Within ML-r2SCAN+rVV10 shifted to the HSE06 gap, Nb3SICl6 in P3m1 is found to have a predicted onset above band gap of 0.005 eV.